Surrogate-model predictions

With estimated HSE06 hybrid DFT, we obtain for Sc on B's site next to interstitial K in h-BN [P63/mmc] (remark: shallow levels aren't counted) a (+/0) charge transition level above the VBM of 3.76 eV.